Estimated by a model fitted to DFT

P63/mmc WSe2(0001) on P63mc CdSe(0001)B by estimated r2SCAN+rVV10 => work of interfacial separation 0.31 J/m^2
Au(111) [Fm-3m] on top of NdPt<sub>2</sub>(110) [Fd-3m] by estimated r2SCAN+rVV10 => work of interfacial separation 2.6 J/m^2
LaGa<sub>2</sub>(10-12) [P6/mmm] on top of Sr<sub>3</sub>BiN(110) [Pm-3m] by estimated r2SCAN+rVV10 (remark: this method failed a lab check: work of separation) => work of interfacial separation 1.32 J/m^2
Al(111) on Ti2N(110) (anti-rutile structure) by estimated r2SCAN+rVV10 (remark: this method has passed no lab check, and failed one on pairs that react) => work of separation (WoS) 3.05 J/m^2